Estimates from a network trained on simulations for materials that may not exist

With ML-DFT-r2SCAN, we obtain for LaTlS$_{3}$ (Pna2$_{1}$, #33) a highest piezoelectric d constant for shear deformation of 19.6 pC/N.
Calculations on Ce2NiO2S2 (P-4m2) with ML-DFT-r2SCAN yield a σ$_{abs}$/V for a small spherical nanoparticle in water at λ = 700–1350 nm of 6.18 μm²/μm³.
With ML-r2SCAN+rVV10, we obtain for AgMn2GaSe2S2 (Cm) (at 300 K) a lattice thermal conductivity κ$_{L}$ for 100 nm grains of 0.98 W m⁻¹ K⁻¹.
With ML-DFT-r2SCAN, we obtain for Cu2MnSbS4 (I-42m) a width of the magnon spectrum of 46 meV.